Estimates for ideal, clean interfaces

hexagonal LiPd(101̄0)/hexagonal Ti(0001) stack
functional: surrogate r2SCAN+rVV10
ideal work of separation (W_sep): 4.2 J m⁻²

orthorhombic CaTiO₃(001)/orthorhombic LaFeO₃(100) stack
functional: surrogate r2SCAN+rVV10
ideal work of separation (W_sep): 2.8 J m⁻²

bcc Na(100)/trigonal BaZnO₂(101̄2) stack
functional: surrogate r2SCAN+rVV10
remark: this method failed a lab check: work of separation
ideal work of separation (W_sep): 0.9 J m⁻²

L12 NbRh₃(110)/cubic Ir(100) stack
functional: surrogate r2SCAN+rVV10
ideal work of separation (W_sep): 5.8 J m⁻²